Surrogate-model predictions

According to ML-r2SCAN+rVV10, α-V$_{3}$S(100) grown on cubic CdTe(110) (remark: this method failed a lab check: work of separation) has an interface separation energy of 1.42 J/m². At the ML-r2SCAN+rVV10 level, L21 Co$_{2}$FeAl(110) grown on Pu2C3-type Y$_{2}$C$_{3}$(110) shows an interface separation energy of 2.51 J/m².